ML-DFT-HSE06 gives Zn₆HgO₇ (space group C2) a high-frequency dielectric constant ε∞ of 4.3. ML-PBE0 predicts that SrBr₂F₄ (space group Fddd) has a high-frequency dielectric constant ε∞ of 2.5. ML-DFT-r2SCAN predicts that WZnLuNaO₆ (space group P2₁) has a high-frequency dielectric constant ε∞ of 4.4. ML-DFT-HSE06 gives K6Ba3PClO17 (space group P-1) a high-frequency dielectric constant ε∞ of 2.5. ML-r²SCANh gives BeZnO₂ (space group P4̄m2) a high-frequency dielectric constant ε∞ of 3.4. ML-DFT-r2SCAN gives KTlY2Hg2Te6 (space group Pmmn) a r2SCAN high-frequency relative permittivity of 9. ML-DFT-HSE06 predicts that W₂NiLi₃N₁₁ (space group C222) has a high-frequency dielectric constant ε∞ of 5.1. ML-DFT-r2SCAN predicts that MnTi4O10 (space group I41/a) has a r2SCAN high-frequency relative permittivity of 6.9.